Machine-learning estimates, not calculations

cubic TiRu (100) on cubic RbI (110)
functional: ML-predicted r²SCAN+rVV10
remark: this method failed a lab check: work of separation
interface separation energy: 0.71 J/m²

face-centered cubic Au (100) on cubic BaNbO3 (110)
functional: ML-predicted r²SCAN+rVV10
interface separation energy: 1.42 J/m²

cubic TmAu (110) on cubic V3Sn (110)
functional: ML-predicted r²SCAN+rVV10
interface separation energy: 3.33 J/m²

A15 W (111) on trigonal La2O3 (0001)
functional: ML-predicted r²SCAN+rVV10
remark: this method failed a lab check: work of separation
interface separation energy: 2.84 J/m²

I4/mmm NbPd3(112) on R-3c IrF3(0001)
functional: ML-predicted r²SCAN+rVV10
remark: this method failed a lab check: work of separation
interface separation energy: 2.89 J/m²

SrF2 (111)–Ag (111) interface
functional: ML-predicted r²SCAN+rVV10
remark: this method failed a lab check: a work of adhesion's change between two substrates
work of interfacial separation per unit area: 0.43 J/m²

rhombohedral SbI3 (01-12) on rhombohedral RbTbSe2 (0001)
functional: ML-predicted r²SCAN+rVV10
interface separation energy: 0.31 J/m²

tetragonal Pd4S (100) on bcc Cr (110)
functional: ML-predicted r²SCAN+rVV10
interface separation energy: 3.96 J/m²

high-temperature BaGeO3 (001) on rhombohedral La4Ti3O12 (01-12)
functional: ML-predicted r²SCAN+rVV10
interface separation energy: 1.15 J/m²

tetragonal WSi2 (101) on face-centered cubic Au (100)
functional: ML-predicted r²SCAN+rVV10
interface separation energy: 2.85 J/m²

D0a Cu3Al (021) on hexagonal MoS2 (0001)
functional: ML-predicted r²SCAN+rVV10
remark: this method failed a lab check: work of separation
interface separation energy: 0.71 J/m²

P42/mnm IrO2(110) on P63/mmc PtSb(10-11)
functional: ML-predicted r²SCAN+rVV10
interface separation energy: 1.9 J/m²